Formula; Symmetry; System; Method; Remark; Result
In0.375Al0.625Sb/GaAs0.0625Sb0.9375 heterostructure, pseudomorphic on GaSb(001); -; -; ML-HSE06 + spin-orbit coupling; this method failed a lab check; CBM of the second layer relative to the first layer -0.54 eV
In0.4375Al0.5Ga0.0625P/In0.0625Ga0.9375As0.875P0.125 on GaAs(001); -; -; ML-HSE06 + spin-orbit coupling; this method failed a lab check; VBM of the first layer relative to the second layer -0.73 eV
CoAl(110) coating on M′-fergusonite-structured YTaO4(−111); -; -; ML-r2SCAN+rVV10; this method failed a lab check; interfacial work of separation 1.09 J/m2
triclinic Sr2Ru3S8; #1; -; ML-r2SCAN+rVV10; -; shear modulus 29.2 GPa
La0.52Ga0.25W0.13Si0.1Ox glass; -; -; ML-r2SCAN with HSE06's shift; "a learned potential made the glass; this method failed a lab check"; predicted Tauc gap 4.56 eV
Si(111)/NbO interface; -; -; ML-r2SCAN with HSE06 band edges; this method failed a lab check; barrier height ΦBn 0.36 eV
monoclinic MnTeBr3; #13; -; ML-r2SCAN+U+rVV10; -; predicted band gap 1.23 eV
tetragonal Ba3Ni2O5; #129; for T = 300 K; ML-r2SCAN+U; -; phonon thermal conductivity of the isotopically pure crystal 3.8 W/m·K
CoRuSe4; P21/c; -; ML-r²SCAN; -; average linear thermal expansivity at T = 300 K 9.8 ×10⁻⁶ K⁻¹
triclinic Lu3Te2SO11; #1; -; ML-r2SCAN+rVV10; without LO-TO splitting; maximum zone-center phonon frequency (no LO-TO splitting) 1068 cm-1
hexagonal GaN(10-10) grown on rhombohedral Ga3PO7(11-20); -; -; ML-r2SCAN+rVV10; this method failed a lab check; interfacial work of separation 2.17 J/m2
trigonal La6Ge3S14; #143; Ge/La site exchange, charge: 0; ML-r²SCAN; -; energy cost of swapping two nearby atoms 1.65 eV